## Li4AlOsO6 (space group C2)
ML-DFT (r2SCAN) results
effective mass of electrons: 7.0 mₑ